Machine-learning estimates, not calculations

rhombohedral lanthanum aluminate, nitrogen on the oxygen site next to rhenium on the aluminum site (N_O–Re_Al); estimated HSE06; pair binding energy for N_O′ + Re_Al^{••••} → (N_O-Re_Al)^{•••} (positive means attraction) 1.72 eV
wurtzite aluminum nitride (space group P63mc, No. 186), vacancy-assisted diffusion of substitutional silicon on nitrogen sites, q=+2; surrogate HSE06; migration barrier 3.86 eV
rock salt magnesium oxide, beryllium on the magnesium site next to tin on the magnesium site (Be_Mg–Sn_Mg); ML-HSE06 (remark: shallow levels aren't counted); transition level ε(1-/2-) measured from the VBM 6.33 eV
ferroelectric orthorhombic hafnium oxide, sodium on the hafnium site next to silicon on the oxygen site (Na_Hf–Si_O); ML-estimated HSE06; pair binding energy for neutral pair from neutral constituents (positive means attraction) 7.37 eV
wurtzite ZnO (space group P63mc), P on Zn's site next to interstitial H; ML-predicted HSE06; pair binding energy for P_Zn^{•} + H_i^{•} + 2 e⁻ → (P_Zn-H_i)^{×} (positive means attraction) 0.23 eV
IGZO (space group P2/m, No. 10), cadmium on the indium site next to a vacancy on the oxygen sublattice (Cd_In–V_O), chemically ordered alloy; ML-predicted HSE06 (remark: shallow levels aren't counted); transition level ε(1+/1-) measured from the VBM 2.86 eV
quartz (silica) (space group P3221, No. 154), arsenic on the silicon site next to zinc on the silicon site (As_Si–Zn_Si); estimated HSE06 (remark: shallow levels aren't counted); transition level ε(1+/0) measured from the VBM 0.86 eV
monoclinic zirconia (space group P21/c, No. 14), magnesium on the zirconium site next to nitrogen in an interstitial position (Mg_Zr–N_i); ML-HSE06 (remark: shallow levels aren't counted); transition level ε(3+/1+) measured down from the CBM 4.22 eV